Estimated by a model fitted to DFT

When Y2Si2O7 (110)/AlN (11-20) is calculated with ML-estimated r2SCAN+rVV10, the work of separation is 1.82 J/m^2. When Ti5Si3 (10-10)/KLaO2 (10-14) is calculated with ML-estimated r2SCAN+rVV10 (remark: this method failed a lab check: work of separation), the work of separation is 1.25 J/m^2. When P4/mbm V3B2(100) on Cmcm InVO4(011) is calculated with ML-estimated r2SCAN+rVV10 (remark: this method failed a lab check: work of separation), the work of separation is 3.05 J/m^2. We ran ML-estimated r2SCAN+rVV10 on Pnma IrSi(010) on P-6m2 TaN(10-11) and found that its work of separation is 4.21 J/m^2.